Estimates, from a fitted model

For each compound: ML-estimated bandgap [eV]; ML-estimated Debye characteristic temperature [K]
Ga₁.₂₂In₀.₇₈Se₃: 2.20, 216
InSb₀.₆₁As₀.₃₉: 0.11, 219
As₃CsF₁₀: 5.86, 181
AlGd₄NaO₆Se₂: 3.54, 340
Al₀.₉Zn₂In₀.₁AgS₄: 3.09, 305
AgSScSe: 1.64, 232
B₂Na₂S₁₀Sn₃: 2.51, 219
AgHgS₃Sc: 1.92, 200
AlF₀.₇₅Br₂.₂₅: 5.92, 146
Bi₂S₆Sr: 1.09, 204
Ag₂BaSnTe₄: 0.88, 142
Li₀.₃V₀.₇H₂N: 2.58, 545
In₃₀MnTe₄₆: 1.01, 155
monoclinic K₃Y₀.₉₉Pr₀.₀₁P₂O₈ (space group P2₁/m, monoclinic): 7.71, 413
In3SiAg3S8: 2.22, 215
Rb₉SbTe₆: 1.65, 120
RbAlPbBr4Cl4: 2.93, 117
CaEu2Ge2Se6O: 1.94, 207
O₆Se₂Si: 5.75, 392
Ba₀.₂₉Eu₀.₇₁CuBiSe₃: 1.04, 188
Tl₂S₀.₈Te₂.₂: 0.79, 115
AsPPb: 0.59, 190
LiCa₀.₉₅Ba₀.₀₅Sb: 1.28, 301
AsCdEuSe₄: 1.66, 179